# Neural-network predictions (not first-principles results)

Compound & Symmetry & Functional & Remark & Result \\
\hline
ScZr$_{4}$P$_{5}$ & I4/mmm, tetragonal & ML-r²SCAN & - & estimated energy gap 0.00 eV \\
amorphous Si93Sc7 oxide & - & ML-r²SCAN & a learned potential made the glass & estimated E$_{g}$ (with band tails) 4.99 eV \\
LiAg2AsS4 & I-42m & ML-r²SCAN & - & shear modulus 13.2 GPa \\
melt-quenched amorphous Si–Ti–B–Al–O (20.8 at.% Si, 6.2 at.% Ti, 5.2 at.% B, 2.4 at.% Al and 65.4 at.% O) & - & ML-r2SCAN with HSE06's shift & a learned potential made the glass; this method failed a lab check & estimated Tauc bandgap E$_{g}$ 4.82 eV \\